Na₃HoMg₂O₆ (space group R3m) was studied in ML-r2SCAN, where its elastic constant (C11) equals 204 GPa.
Within ML-r2SCAN+rVV10, C₇H₉ClY₄O₂ (space group P1̄) is found to have an elastic constant (C11) of 90 GPa.
In₃PdCu₄Sr₂ (space group P4̄m2) was studied in ML-r2SCAN, where its elastic constant (C11) equals 86 GPa.
Within ML-r2SCAN+rVV10, thallic sulfide (space group C2/c) is found to have an elastic constant (C11) of 44 GPa.